Within ML-r2SCAN+rVV10 with HSE06 band edges, strontium on the silver site in AgInSSe (space group Cc) (in the growth that favours it most) (remark: further charges may be stable) is found to have a formation energy with Fermi level in mid gap of 1.1 eV.

Within ML-r2SCAN, a film of ScCu on AlN(10-10) is found to have an interface energy of 0.9 J/m².

Within ML-r2SCAN, AsCd<sub>2</sub>N<sub>3</sub>Si<sub>2</sub> (space group C2) is found to have a mean linear thermal expansion at 300 K of 5 ppm/K.

NaNiO<sub>4</sub>V (space group Imma) was studied in ML-r2SCAN, where its estimated band gap equals 2.0 eV.

O<sub>2</sub>RbSc<sub>2</sub>Sn (space group P-3m1) was studied in ML-r2SCAN, where its energy of formation equals -2.2 eV per atom.

a Ru<sub>3</sub>Ga gate electrode on a-HfSiO<sub>4</sub> was studied in ML-r2SCAN (remark: a learned potential made the glass; this method failed a lab check), where its effective work function equals 4.6 eV.

K8Ca27Fe5O38 (space group P1) was studied in ML-r2SCAN+U, with HSE06's ε∞, where its static permittivity equals 13.

a-SiC:H (26 at.% Si, 46 at.% C and 28 at.% H, 2.101 g/cm3) was studied in ML-r2SCAN (remark: a learned potential made the glass), where its static dielectric constant equals 7.4.